crystal, symmetry, theory, plasma frequency [eV]
LuCu4Be intermetallic, "P-6m2, No. 187", ML-DFT (r2SCAN), 5.7
uranium ruthenium boride (URu4B4), "I41/acd, No. 142", ML-DFT (r2SCAN), 1.6